crystal & space group & case & functional & remark & result \\
\hline
Al$_2$HfN$_3$ & P$\bar{3}$m1 & (0001) surface plane & an ML model of the study of adsorption in HSE06+D4 (starting from r²SCAN's structures) & - & ΔE$_{ads}$ of Cl (HSE06-D4) -2.56 eV \\
B$_6$Ta$_5$ & Cmmm & - & ML-r²SCAN, quasi-harmonic to first order & - & mean linear thermal expansion coefficient at 300 K from r2SCAN 5.1 ppm/°C \\
CaCu2O3 & Pmmn & at 300 K & ML-r²SCAN & - & monoisotopic lattice thermal conductivity 7.3 W/mK \\
monoclinic AlGa$_3$N$_4$(010) [wurtzite (11-20)]/M'-GdTaO$_4$(001) heterojunction & - & - & ML-r²SCAN+rVV10 with HSE06 band edges & 4f levels left out & valence-band offset (AlGa$_3$N$_4$ minus GdTaO$_4$) 1.28 eV \\
Ca$_3$Ni$_2$Si$_3$ & Cmcm & - & ML-r²SCAN & - & bulk modulus K 68 GPa \\
AlGa6SiPt2Au4 & P-3m1 & - & ML-r²SCAN & - & plasma frequency 5.77 eV \\
Ti6NbMg5 & P2/m & - & ML-r²SCAN & - & heat of formation 0.08 eV per atom \\
SiGe$_3$/Nd$_{0.6}$Si$_{0.4}$N$_{1.13}$ interface & - & - & ML-r²SCAN with hybrid band edges & a learned potential made the glass; this method failed a lab check; 4f levels left out & conduction band offset (CBO, Nd$_{0.6}$Si$_{0.4}$N$_{1.13}$ relative to SiGe$_3$) 1.29 eV \\
cubic Ir(111) deposited on rhombohedral LaCuO$_2$(01$\bar{1}$2) & - & - & ML-r²SCAN+rVV10 with HSE06 band edges & this method failed a lab check & n-SBH 2.08 eV \\
calcium metaborate & Pmna & - & ML-HSE & - & ε$_∞$ 2.73 \\
Cu$_2$OSi$_4$ & Fd$\bar{3}$m & migration of the O interstitial, path: the easiest & ML-r²SCAN on a learned potential's paths & - & activation energy for migration 0.98 eV \\
Ba4Au2Bi5 & P2/m & (100) surface & ML-r²SCAN+rVV10 & - & work function φ 3.71 eV \\
Br$_6$LiSbTl$_2$ & P2$_1$/c & - & ML-r²SCAN+rVV10 & - & estimated electronic band gap 2.66 eV \\
Pd2CuBi & Fmmm & - & ML-r²SCAN & - & heat of formation -0.13 eV per atom \\
CaCu6Ga2 & P4/mmm & (001) surface & an ML model of the study of adsorption in HSE06 (starting from r²SCAN+rVV10's structures) & - & CO adsorption energy (HSE06) -0.84 eV \\
ScPd$_3$/CdZnTe$_2$(001) & - & - & ML-r²SCAN with HSE06 band edges & this method failed a lab check & n-SBH 0.57 eV \\
W–Si–Y–O glass (18.1 at.% W, 6.1 at.% Si, 3.6 at.% Y and 72.1 at.% O) & - & - & ML-r²SCAN+rVV10 & a learned potential made the glass & Young's modulus 41.2 GPa \\
HfSn/GaN(0001) & - & - & ML-r²SCAN & - & specific interfacial energy -0.43 J/m² \\
cadmium selenate & Pnma & - & ML-r²SCAN & - & valence-band hole effective mass 2.79 m0 \\
CdCu$_2$SnTe$_4$ & I$\bar{4}$2m & Va$_\text{Cu}$ migration, ion charge: 1, path: the easiest & ML-r²SCAN on a learned potential's paths & - & activation energy for migration 1.01 eV \\
Fe$_3$Te$_4$ & R$\bar{3}$ & (0001) surface plane & ML-r²SCAN & - & work function φ 4.85 eV \\
Ta–Sr–Y–O glass (14 at.% Ta, 12.2 at.% Sr, 10.7 at.% Y and 63.2 at.% O) & - & - & ML-r²SCAN+rVV10 & a learned potential made the glass & Young's modulus 81 GPa \\
AlCoTi & P$\bar{6}$2m & - & ML-r²SCAN & - & bulk modulus K 152 GPa \\
Cu$_2$O$_8$SSe & P$\bar{1}$ & (001) surface plane & ML-r²SCAN+U & - & VBM depth below vacuum 8.11 eV \\